Surrogate-model predictions for possibly hypothetical materials (not simulated directly).

ML-r2SCAN with HSE06 band edges run on Sn(SeO₃)₂ (P2₁/c, no. 14), Cl-for-O substitution, in the growth limit that most favours this defect (remark: further charges may be stable) finished: ΔHf (EF = E_VBM + Eg/2) = 1.84 eV
ML-GGA-PBEsol run on In2GeTe (P-4m2) finished: modulus of rigidity = 19.8 GPa